ML estimates:

- BaAg2O2 (I41/amd), N on O's site: ML-HSE06 (remark: further charges may be stable) transition level above valence band (0/-1) 1.46 eV
- YGa6 on N-terminated diamond(001): ML-r2SCAN interface energy 2.16 J/m²
- P2Zr5 (310) surface (C2/c, No. 15): ML-r2SCAN+rVV10 surface energy 2.05 J/m²
- ScAsO4 (I41/amd), at 300 K: ML-r2SCAN isotopically pure lattice thermal conductivity 9.6 W/(m K)
- Hf (hafnium) (P6_3/mmc, No. 194), dilute Co impurity: ML-r2SCAN heat of solution from its element 1.07 eV
- LaRh18Sr3Y2 (P4/nmm, No. 129): ML-r2SCAN plasma frequency 3.74 eV
- Ge12Mn25Si8 (111) surface (Pnma, No. 62): ML-r2SCAN work function 4.36 eV
- Ac2AlS (Cmcm, No. 63), neutral actinium vacancy, Ac-rich: ML-r2SCAN formation energy 2.46 eV
- monolayer GaS on Pb(110): ML-r2SCAN+rVV10 unrelaxed work of separation 0.28 J/m²
- SrPd3Zn2 (P6/mmm): ML-HSE06 predicted band gap 0.00 eV
- W5Si3 on AlGaN2(0001): ML-r2SCAN interface energy 2.00 J/m²
- CrO6Pb2Ta (R-3, No. 148): ML-r2SCANh predicted band gap 3.27 eV